# ML estimates for known or invented materials

[ML-r2SCAN+rVV10 and r2SCAN] monoclinic Cu2 S6 Sb2 Zn1 in #15: integrated intensity of the strongest infrared absorption band = 706 km/mol
[ML-DFT-r2SCAN] RbDyP2O7 in P21/c: integrated intensity of the strongest infrared absorption band = 1423 km/mol
[ML-r2SCAN+U+rVV10 and HSE06] CsZnBr3 in P63/mmc: integrated intensity of the strongest infrared absorption band = 182 km/mol
[ML-r2SCAN+U and HSE06] orthorhombic F4 Mn1 Ni1 in #65: integrated intensity of the strongest infrared absorption band = 517 km/mol
[ML-r2SCAN+rVV10 and r2SCAN] orthorhombic Al6 S4 Te10 Zn5 in #59: integrated intensity of the strongest infrared absorption band = 1172 km/mol
[ML-DFT-r2SCAN] cubic Co3 Ge3 Nb3 Os2 Pb3 in #216: integrated intensity of the strongest infrared absorption band = 2947 km/mol
[ML-DFT-r2SCAN] tetragonal Ca1 O17 Sb6 V2 Zr1 in #119: integrated intensity of the strongest infrared absorption band = 5638 km/mol
[ML-DFT-r2SCAN] trigonal K2 O8 Rb1 V2 Y1 in #164: integrated intensity of the strongest infrared absorption band = 7155 km/mol
[ML-r2SCAN+U and HSE06] rhombohedral Cr6 Mn1 O12 Ra2 in #148: integrated intensity of the strongest infrared absorption band = 5074 km/mol
[ML-DFT-r2SCAN] orthorhombic As2 Mg3 O6 in #55: integrated intensity of the strongest infrared absorption band = 1097 km/mol
[ML-r2SCAN+rVV10 and r2SCAN] trigonal Mn2 O5 Y2 in #164: integrated intensity of the strongest infrared absorption band = 2778 km/mol
[ML-DFT-r2SCAN] orthorhombic Ga1 Hf1 O5 Sc1 in #36: integrated intensity of the strongest infrared absorption band = 1480 km/mol
[ML-r2SCAN+rVV10 and r2SCAN] trigonal Ba1 Mg2 Sb2 in #164: integrated intensity of the strongest infrared absorption band = 738 km/mol
[ML-DFT-r2SCAN] cubic Al1 Ga7 Sb8 in #216: integrated intensity of the strongest infrared absorption band = 988 km/mol
[ML-DFT-r2SCAN] orthorhombic Ag1 F1 O3 Te1 in #52: integrated intensity of the strongest infrared absorption band = 498 km/mol
[ML-DFT-r2SCAN] CsTl2Te3F15 in Cc: integrated intensity of the strongest infrared absorption band = 730 km/mol